Values estimated by a neural network for real and hypothetical materials:

ML-r2SCAN+rVV10 gives RhGe2Te2Se2 in C2/m, No. 12 an unscreened plasma frequency of 2.58 eV.

ML-r2SCAN gives RhCaY2 in P4mm, No. 99 an unscreened plasma frequency of 2.80 eV.

ML-r2SCAN predicts that Ba2Pd12Bi7 in P-3, No. 147 has an unscreened plasma frequency of 2.83 eV.

ML-r2SCAN gives RuAu3Ga in C2/c, No. 15 an unscreened plasma frequency of 4.00 eV.

ML-r2SCAN predicts that Ca2CuGe25PdPt8 in P21/m has an unscreened plasma frequency of 2.95 eV.

ML-r2SCAN predicts that HfZrNi2 in Amm2, No. 38 has an unscreened plasma frequency of 3.70 eV.

ML-r2SCAN predicts that In4C in P-1, No. 2 has an unscreened plasma frequency of 5.65 eV.

ML-r2SCAN gives CaLaRh4Ga2 in P-6m2, No. 187 an unscreened plasma frequency of 3.57 eV.

ML-r2SCAN predicts that Ti5Mo4Zn in P4/mmm, No. 123 has a r2SCAN plasma frequency of 5.36 eV.

ML-r2SCAN predicts that TiCrAs2 in P-3m1, No. 164 has an unscreened plasma frequency of 2.47 eV.

ML-r2SCAN predicts that BaTiZn6Rh2 in P6/mmm has an unscreened plasma frequency of 3.34 eV.

ML-r2SCAN gives Mg3RhIn in Cmce, No. 64 an unscreened plasma frequency of 4.45 eV.

ML-r2SCAN predicts that NbFeWC in P63/mmc has an unscreened plasma frequency of 2.56 eV.

ML-r2SCAN gives Mg3Cu8In in R3m, No. 160 an unscreened plasma frequency of 6.13 eV.

ML-r2SCAN+rVV10 predicts that Y3TaCN5 in P2/m, No. 10 has an unscreened plasma frequency of 2.80 eV.

ML-r2SCAN+rVV10 predicts that Ca2Zn3Bi4 in C2/m has an unscreened plasma frequency of 3.41 eV.